Surrogate-model predictions for possibly hypothetical materials (not calculations).

Ir1 Mn1 in P4/mmm, no. 123, (101) slab | ML-RPBE | CO adsorption energy (RPBE) -1.77 eV
As4 Hf3 Ni4 in Pm, no. 6, (100) slab | ML-BEEF-vdW, on RPBE's structures | ΔE$_{ads}$ of Cl* (DFT, BEEF-vdW) -2.28 eV
Fe3 Si1 Ta2 in R$\bar{3}$m, no. 166, (10$\bar{1}$4) slab | ML-RPBE | E$_{ad}$ of H using RPBE -0.73 eV
Cu2 Ge1 in P6$_3$/mmc, no. 194, (0001) slab | ML-RPBE | E$_{ad}$ of N using RPBE 1.51 eV
Ce1 Li2 S4 Sn1 in P2/m, no. 10, (001) slab | an ML model of the study of adsorption in HSE06+D4 (starting from r2SCAN+rVV10's structures) | O adsorption energy (HSE06+D4) 1.58 eV
Mg3Al7Si4O22 in Amm2, (001) surface | ML-RPBE | E$_{ad}$ of N using RPBE 1.89 eV
Ga1 Hg1 Mn2 in P4/mmm, no. 123, (001) slab | ML-DFT-r2SCAN | *CO adsorption energy ΔE from r2SCAN -1.51 eV
Br6 Gd1 K3 in C2, no. 5, (100) slab | an ML model of the study of adsorption in HSE06+D4 (starting from r2SCAN's structures) | CO adsorption energy (HSE06+D4) -0.32 eV